Be2 S10 Si5 Te2 (space group P4/nbm, #125) / ML-r²SCAN+rVV10 (remark: without LO-TO splitting) / maximum zone-center phonon frequency (no LO-TO splitting) 678 cm⁻¹
Fe4Ir6O15 (space group C2/c) / ML-r2SCAN meta-GGA / shear elastic modulus 61 GPa
Ni4 Pt4 Si1 Ta1 (space group I-4, #82) / ML-r2SCAN meta-GGA / predicted VBM–CBM gap 0.0 eV
LaSi on Ge(111) / ML-r2SCAN meta-GGA / interfacial energy σ -0.3 J m⁻²
yttrium tantalum nitride Y3TaN4 (space group C2/c, #15), single Y ↔ Ta site swap, charge: 0 / ML-r2SCAN meta-GGA / energy required to interchange two atoms on nearby lattice sites 0.0 eV
In2Sr2Pb2Mg3Ge4S16 (space group I-42d), temperature: 300 / ML-r2SCAN meta-GGA / isotope-pure κph at T = 300 K, averaged over directions (BTE, r2SCAN) 0.5 W/m-K
TiSiSb (space group P4/nmm) / ML-r2SCAN meta-GGA / shear elastic modulus 93 GPa
Ge/Si0.15625Ge0.84375 on Ge(110) / ML-HSE06+SOC (remark: this method failed a lab check) / CBO (Si0.15625Ge0.84375 − Ge) 0.0 eV